Surrogate-model predictions

Task: estimate the surrogate r2SCAN+rVV10 result for a TbMg (110)/HfIr3 (111) junction.
Answer: work of separation 3.57 J/m²

Task: estimate the surrogate r2SCAN+rVV10 result for a MgCu2 (111)/NiSi (001) junction.
Answer: work of separation 2.98 J/m²

Q: What does surrogate r2SCAN+rVV10 give for a SrTl (110)/V3B4 (001) junction?
A: The work of separation is 2.25 J/m².

Task: estimate the surrogate r2SCAN+rVV10 result for Pm-3m KTaO3(110) on R-3m RbLuS2(10-14).
Answer: work of separation 0.69 J/m²

Q: What does surrogate r2SCAN+rVV10 give for a MgPd (110)/YN (100) junction (remark: this method failed a lab check: work of separation)?
A: The work of separation is 1.15 J/m².

Q: What does surrogate r2SCAN+rVV10 give for a Co2MnSi (110)/ThGe (100) junction?
A: The work of separation is 2.79 J/m².

Task: estimate the surrogate r2SCAN+rVV10 result for a ScAl3 (100)/Zr (0001) junction.
Answer: work of separation 3.69 J/m²

Q: What does surrogate r2SCAN+rVV10 give for P63/mmc Tm(0001) on Cmcm VB(001)?
A: The work of separation is 3.91 J/m².

Task: estimate the surrogate r2SCAN+rVV10 result for a LaPd3 (111)/VN (100) junction.
Answer: work of separation 1.85 J/m²

Q: What does surrogate r2SCAN+rVV10 give for an AuSn4 (010)/PtGe2 (110) junction?
A: The work of separation is 1.03 J/m².

Q: What does surrogate r2SCAN+rVV10 give for a GdSb (100)/NbRu (101) junction?
A: The work of separation is 2.84 J/m².

Q: What does surrogate r2SCAN+rVV10 give for a PaAs (100)/ScPd3 (100) junction?
A: The work of separation is 3.29 J/m².

Q: What does surrogate r2SCAN+rVV10 give for Ru(0001) on CoSi(110) (FeSi structure) (remark: this method has passed no lab check, and failed one on pairs that react)?
A: The work of separation is 4.09 J/m².

Task: estimate the surrogate r2SCAN+rVV10 result for a Ti8Se3 (001)/Sc2Se3 (001) junction (remark: this method failed a lab check: work of separation).
Answer: work of separation 1.44 J/m²

Q: What does surrogate r2SCAN+rVV10 give for a Ti5Si4 (001)/W5Si3 (100) junction?
A: The work of separation is 3.56 J/m².

Q: What does surrogate r2SCAN+rVV10 give for a La2BiO2 (101)/Al (110) junction?
A: The work of separation is 1.4 J/m².

Q: What does surrogate r2SCAN+rVV10 give for a Zr3O (10-11)/ZnGa2Se4 (100) junction (remark: this method failed a lab check: work of separation)?
A: The work of separation is 2.22 J/m².

Q: What does surrogate r2SCAN+rVV10 give for Na(110) on MoN-ended MoN(11−20) (δ-MoN structure) (remark: this method has passed no lab check, and failed one on pairs that react)?
A: The work of separation is 1.23 J/m².

Q: What does surrogate r2SCAN+rVV10 give for the interface between Ag (001) and ZrSi (111) (FeB structure) (remark: this method has passed no lab check, and failed one on pairs that react)?
A: The work of separation is 2.17 J/m².

Q: What does surrogate r2SCAN+rVV10 give for Pm-3n Nb3Sn(100) on P42/nmc HfO2(001) (remark: this method failed a lab check: work of separation)?
A: The work of separation is 2.07 J/m².

Task: estimate the surrogate r2SCAN+rVV10 result for a CaF2 (110)/orthorhombic CaSnO3 (010) junction.
Answer: work of separation 1.17 J/m²

Q: What does surrogate r2SCAN+rVV10 give for the interface between Pt (001) and MgO (001) (rock salt structure) (remark: this method failed a lab check: a work of adhesion's change between two substrates)?
A: The work of separation is 1.12 J/m².

Task: estimate the surrogate r2SCAN+rVV10 result for a PdCu3 (100)/Al (100) junction.
Answer: work of separation 3.8 J/m²

Q: What does surrogate r2SCAN+rVV10 give for a Co2Si (101)/CsO (010) junction (remark: this method failed a lab check: work of separation)?
A: The work of separation is 1.04 J/m².

Task: estimate the surrogate r2SCAN+rVV10 result for a NiGe (001)/BaSnF6 (10-10) junction (remark: this method failed a lab check: work of separation).
Answer: work of separation 0.32 J/m²

Task: estimate the surrogate r2SCAN+rVV10 result for a Co2Al9 (101)/cubic CdSe (110) junction (remark: this method failed a lab check: work of separation).
Answer: work of separation 1.12 J/m²

Q: What does surrogate r2SCAN+rVV10 give for a Cr3C (001)/CoSn2 (100) junction?
A: The work of separation is 3.68 J/m².

Q: What does surrogate r2SCAN+rVV10 give for Pm-3m PbTiO3(100) on P-3m1 MgBr2(0001)?
A: The work of separation is 0.35 J/m².

Task: estimate the surrogate r2SCAN+rVV10 result for a cubic CuI (110)/Sr2GeSe4 (100) junction.
Answer: work of separation 0.45 J/m²

Task: estimate the surrogate r2SCAN+rVV10 result for a WN (10-10)/Sc2S3 (001) junction (remark: this method failed a lab check: work of separation).
Answer: work of separation 0.64 J/m²

Q: What does surrogate r2SCAN+rVV10 give for a RbIO3 (11-20)/CdTe (110) junction?
A: The work of separation is 0.5 J/m².

Q: What does surrogate r2SCAN+rVV10 give for I4/mmm TiH2(101) on Fm-3m Ac(111)?
A: The work of separation is 1.62 J/m².